These calculated values have been blurred a little, so none is exact

Within approximate HSE06, C in interstitial configuration in charge state 0 in zinc-blende ZnTe is found to have a kinetic barrier to long-range diffusion (in all three dimensions) of 0.84 eV.
Mobile interstitial Ag carrying total charge +1 in bixbyite In2O3 was studied in approximate HSE06, where its kinetic barrier to long-range diffusion (in all three dimensions) equals 1.13 eV.